Calculated results with some random noise added

Formula  Space group  System  Method  Result
BN  P63/mmc  migration of interstitial Au, hexagonal, charge +1  approximate HSE06  kinetic barrier to long-range diffusion (within the (0 0 1) plane) 0.42 eV
zinc-blende GaAs  -  substitutional copper on the gallium sublattice paired with a Li_i interstitial  approximate HSE06  defect-pair binding energy for Cu_Ga(-1) + Li_i(+1) → Cu_Ga–Li_i(0) 0.61 eV
wurtzite ZnO  -  +1 state of the N_O–V_O complex  approximate r2SCAN  hopping barrier for long-range diffusion (within the (0 0 1) plane) 1.6 eV
4H-SiC  P63mc  S on C's site next to vanadium (V, which isn't a vacancy) on Si's site  approximate DFT-HSE06  binding energy (positive if they attract) (between neutral defects) 2.51 eV